Surrogate-model predictions

{"formula": "beta-Si3N4", "sg": "P63/m", "case": "P on the N site next to Zn substituting for Si", "xc": "ML-predicted HSE06", "remark": "shallow levels aren't counted", "+3/+2 level, VBM-referenced [eV]": 0.75}
{"formula": "zinc-blende ZnTe", "case": "Mg_Zn-Ni_i complex", "xc": "ML-HSE06", "remark": "shallow levels aren't counted", "+1/0 level below the conduction band minimum [eV]": 1.72}
{"formula": "polar orthorhombic HfO2", "case": "Lu_Hf-W_Hf complex", "xc": "estimated HSE06", "Fermi-level-dependent binding energy at the host's own trapped hole's level [eV]": 0.06}
{"formula": "tetragonal SrTiO3", "sg": "I4/mcm", "case": "O monovacancy and one N atom in an interstitial position side by side", "xc": "ML-HSE06", "remark": "shallow levels aren't counted", "transition level for +4/+3 relative to the VBM [eV]": 1.24}